Task: estimate the ML-r2SCAN+rVV10 result for bilayer MnSe2Br2 (remark: this method failed a lab check).
Answer: energy per unit area required to separate the layers 0.230 J m⁻²

Q: What does ML-r2SCAN+rVV10 give for GeTe2 (P-3m1)?
A: The ΔHf is 0.07 eV atom⁻¹.

Q: What does ML-r2SCAN+U give for CaPrGaWO6 (Pc)?
A: The K0 is 175 GPa.

Q: What does ML-r2SCAN+U+rVV10 give for CaMo3H20 (P-1)?
A: The shear modulus μ is 14.6 GPa.

Task: estimate the ML-r²SCAN result for orthorhombic C3H6KO7P (P212121).
Answer: electron band mass 12.5 m_e

Task: estimate the ML-r2SCAN+rVV10 result for (GeO2)0.512(SnO2)0.326(In2O3)0.105(Bi2O3)0.058 glass (remark: a learned potential made the glass).
Answer: elastic modulus (E) 84 GPa

Task: estimate the ML-PBEsol+U result for cubic Y3AsSe3 (I4132).
Answer: static εr 18.2

Task: estimate the ML-r2SCAN with hybrid band edges result for amorphous Zr0.6Ge0.4O2 on GaN (remark: a learned potential made the glass; this method failed a lab check).
Answer: conduction-band offset (insulator minus the semiconductor) 1.58 eV